Machine-learning estimates, not calculations

Compound; Functional; Remark; Work of interfacial separation [J m⁻²]
trigonal CaCd2Sb2(10-11) deposited on orthorhombic Te2SO7(010); ML-predicted r2SCAN+rVV10; -; 0.36
cubic NbRuSb(100) deposited on orthorhombic ruthenium diarsenide (101); ML-predicted r2SCAN+rVV10; -; 2.8
cubic YZn(100) deposited on cubic ZrRh3(100); ML-predicted r2SCAN+rVV10; -; 4.3
rhombohedral Bi4Se3(0001) deposited on orthorhombic zirconia(100); ML-predicted r2SCAN+rVV10; this method failed a lab check: work of separation; 0.37
Pm-3m CoGa(110) on R-3m RbSmSe2(10-11); ML-predicted r2SCAN+rVV10; this method failed a lab check: work of separation; 0.69
P63/mmc Hf2S(10-10) on Fm-3m CaF2(111); ML-predicted r2SCAN+rVV10; this method failed a lab check: work of separation; 0.75
P-3m1 SrMg2Bi2(0001) on R-3 CrGeTe3(0001); ML-predicted r2SCAN+rVV10; -; 0.43
rhombohedral molybdenum disulfide (0001) deposited on cubic holmium oxide (110); ML-predicted r2SCAN+rVV10; -; 0.47